ML-r2SCAN predicts that MgVAgIr2 (No. 71) has a formation energy of -0.31 eV/atom. ML-r2SCAN predicts that SrReO3 (No. 62) has a mean linear thermal expansion at 300 K of 6.3 ppm/K. ML-r2SCAN+U predicts that Mg2NiAu2GeO8 (No. 14) has a bulk modulus of 141 GPa. ML-r2SCAN+rVV10 gives a neutral vacant Ba site (Va_Ba) in Ba7Ga4Sb9 (No. 59) (under barium-rich conditions) a formation energy of 3.98 eV. ML-r2SCAN, quasi-harmonic to first order predicts that MnV4Fe3Pt8 (No. 216) has a mean linear thermal expansion at 300 K by r2SCAN of 9.9 10⁻⁶/K. ML-r2SCAN+rVV10 with HSE06 band edges predicts that a Ca3VN3(001) [Cmcm]/PdSe2(001) [Pbca] stack has a valence offset (film less substrate) of -0.55 eV. ML-r2SCAN with HSE06 band edges gives a N-for-Ge substitution (N_Ge) in Mg2Ge (No. 225) (remark: further charges may be stable) a transition level above valence band (+1/0) of 0.41 eV. ML-HSE06 gives Tb7CoI12 (No. 148) (remark: 4f levels left out) an estimated band gap of 0.55 eV. an ML model of a dielectric-dependent hybrid + spin-orbit coupling predicts that PbHf0.25Ti0.75O3/LaAl0.5Sc0.5O3 on SrHf0.5Sn0.5O3(001) (remark: this method failed a lab check) has an electron barrier from the first layer into the second of 2.75 eV. ML-r2SCAN gives YScMg14(2 1 2) (No. 123) a work function of 3.62 eV. ML-r2SCAN predicts that CdGa2SiP4 (No. 121) has an electronic permittivity by r2SCAN of 9.6. ML-r2SCAN+rVV10 gives B13C2(01-12) [R-3m] on PtSi(011) [Pnma] (remark: this method failed a lab check) a work of separation of 3.16 J/m².